NaBi2TaO6 (P-1, triclinic) / ML-r2SCAN meta-GGA / electron effective mass m* 0.80 m0
Mg3Be4Hg7Te13 (P1, triclinic), carriers: electrons / ML-HSE06 with spin-orbit coupling where it matters, over all directions / electron effective mass m* 0.143 m0
CuScSnSe3 (P21/m, monoclinic) / ML-r2SCAN meta-GGA / electron effective mass m* 0.65 m0
Fe3Cr10O18 (P-3, trigonal) / ML-r2SCAN+U / electron effective mass m* 6.7 m0
FeSi(LaO3)2 (P-1) / ML-r2SCAN+U / electron effective mass m* 6.1 m0
Zn3As2O6 (P42mc, tetragonal) / ML-r2SCAN meta-GGA / electron effective mass m* 1.39 m0
K2HfSb2S6 (P-3, trigonal) / ML-r2SCAN+rVV10 / electron effective mass m* 1.15 m0
Sc2Sn2O7 (P21/m, monoclinic) / ML-r2SCAN+rVV10 / electron effective mass m* 0.48 m0
Mn2ScWO6 (P1, triclinic) / ML-r2SCAN+U / electron effective mass m* 3.2 m0
HgZnTiO4 (Imma) / ML-HSE06 with spin-orbit coupling where it matters / electron effective mass m* 0.38 m0
SrPb4Se5 (Immm) / ML-r2SCAN+rVV10 / electron effective mass m* 0.213 m0
BaGe(VO4)2 (C2/m) / ML-r2SCAN meta-GGA / electron effective mass m* 3.2 m0
CoScZrO5 (P4mm, tetragonal) / ML-r2SCAN+U / electron effective mass m* 3.2 m0
Lu3AuO6 (P-1) / ML-r2SCAN meta-GGA / electron effective mass m* 1.85 m0
YPTeS3 (P-1) / ML-r2SCAN+rVV10 / electron effective mass m* 0.83 m0
LiCaPaS4 (Imma) / ML-r2SCAN+rVV10 / electron effective mass m* 7.4 m0
K6Ca2MgZn6S12 (I222, orthorhombic) / ML-r2SCAN+rVV10 / electron effective mass m* 0.33 m0
CsTe4 (P21/c, monoclinic) / ML-r2SCAN+rVV10 / electron effective mass m* 0.54 m0
CsLiTeBr6 (P312, trigonal) / ML-r2SCAN+rVV10 / electron effective mass m* 2.12 m0
Sr5Co3Hg4S3Cl4O7 (P21, monoclinic) / ML-r2SCAN meta-GGA / electron effective mass m* 0.61 m0
Tl2TiS4 (Pbca, orthorhombic) / ML-r2SCAN+rVV10 / electron effective mass m* 2.01 m0
YUTe4 (C2/m) / ML-r2SCAN+rVV10 / electron effective mass m* 3.8 m0
C7H13O8In (P4/mmm, tetragonal) / ML-r2SCAN+rVV10 / electron effective mass m* 3.1 m0
Sr3AcSb2N (Immm, orthorhombic) / ML-r2SCAN+rVV10 / electron effective mass m* 0.272 m0
RbBa2TcO6 (P21/c, monoclinic) / ML-r2SCAN meta-GGA / electron effective mass m* 1.51 m0
C15H12AgSO2 (P-1, triclinic) / ML-r2SCAN+rVV10 / electron effective mass m* 5.1 m0
Rb2BeO2 (C2/m, monoclinic) / ML-r2SCAN meta-GGA / electron effective mass m* 0.46 m0
HfTeS4 (C2/m, monoclinic) / ML-r2SCAN+rVV10 / electron effective mass m* 0.39 m0
LiMg6AlO8 (P-1, triclinic) / ML-r2SCAN+rVV10 / electron effective mass m* 0.39 m0
CaYb2O4 (Pnma) / ML-r2SCAN meta-GGA / electron effective mass m* 24.7 m0
YZnCd2CuSe5 (P21/m, monoclinic) / ML-r2SCAN meta-GGA / electron effective mass m* 0.182 m0
(H5O2)(SmF4) (P21/c, monoclinic) / ML-r2SCAN+rVV10 / electron effective mass m* 0.63 m0